orthorhombic Ca2BN2F (Pnma, #62) by ML-DFT-HSE06 → predicted VBM–CBM gap 4.17 eV
glassy 45In2O3·29Al2O3·26La2O3 by ML-r²SCAN+rVV10 (remark: a learned potential made the glass) → formation energy per atom -2.73 eV atom⁻¹
triclinic Sr3NiNb2O9 (strontium nickel niobate) (P-1, #2) by ML-DFT-HSE06 → ε_∞ 4.35
PbZrxTi1−xO3 (x = 0.75)/SrSnO3 heterojunction, strained to KTaO3 (001) by an ML model of a dielectric-dependent hybrid+SOC (remark: this method failed a lab check) → valence band step from SrSnO3 to PbZr0.75Ti0.25O3 1.63 eV
Pd2As contact on Si(001) by ML-r²SCAN with HSE06 band edges (remark: this method failed a lab check) → Schottky barrier Φ_n 0.61 eV
TiAl4CdO9 (P2/m) by ML-DFT-r2SCAN → average linear thermal expansivity at T = 300 K 5.5 ppm/°C
WReSn4 (Pmma), (102) surface by ML-DFT-r2SCAN → vacuum work function 4.36 eV
IrO2(100)/AgTaF6(001) contact by ML-r²SCAN+rVV10 with HSE06 band edges (remark: this method failed a lab check) → Schottky barrier Φ_n 2.65 eV
Nb2O5 (I-4) by ML-DFT-HSE06 → predicted VBM–CBM gap 3.78 eV
VPt contact on Si(111), with O segregated at the interface by ML-r²SCAN with HSE06 band edges (remark: this method failed a lab check) → Schottky barrier Φ_n 0.63 eV
CaMnCo7Si28Pd25 (R3m), neutral Si vacancy, Si-rich by ML-DFT-r2SCAN → ΔE_f 0.38 eV
PbHf0.75Sn0.25O3/YInO3 on K0.5Ag0.5TaO3(001) by an ML model of a dielectric-dependent hybrid+SOC (remark: this method failed a lab check) → valence band step from YInO3 to PbHf0.75Sn0.25O3 0.53 eV
monoclinic PdCoLa2 (P21/m, #11) by ML-DFT-r2SCAN → heat of formation -0.34 eV atom⁻¹
monoclinic RbLuS2O8 (P2/c, #13) by ML-DFT-HSE06 → ε_∞ 2.49
hexagonal ZnRbH3 (P-62m, #189) by ML-DFT-r2SCAN → predicted VBM–CBM gap 4.01 eV
crystalline Cd3Hf gate electrode on a-HfO2 by ML-DFT-r2SCAN (remark: a learned potential made the glass; this method failed a lab check) → effective metal work function 3.61 eV